Estimated by a model fitted to DFT

tetragonal CoGa3(111)/cubic YAg(111) interface
functional: ML-estimated r2SCAN+rVV10
work of separation W_sep: 2.87 J m⁻²

monoclinic CuAl(001)/cubic LuS(100) interface
functional: ML-estimated r2SCAN+rVV10
work of separation W_sep: 1.94 J m⁻²